Approximate values: calculated results with some random noise added.

When the Mg_Al-Mg_Al associate in rhombohedral perovskite LaAlO₃ (remark: the host may rearrange around Mg_Al–Mg_Al(0)) is treated with approximate HSE06, the binding energy (positive if they attract) (between neutral defects) is about 0.0 eV.
Modelling the N_O-Sn_Ga associate in beta-Ga₂O₃ with approximate HSE06, one finds that the binding energy (positive if they attract) (between neutral defects) is 2.4 eV.
What does approximate HSE06 give for the binding energy (positive if they attract) (between neutral defects) of the Nb_Zr-Sc_Zr associate in monoclinic ZrO₂? 3.56 eV.
Based on approximate HSE06, the binding energy (positive if they attract) (between neutral defects) for Sc on Hf's site next to Y on Hf's site in HfZrO4 (Pc, an ordered alloy) is estimated at 0.4 eV.
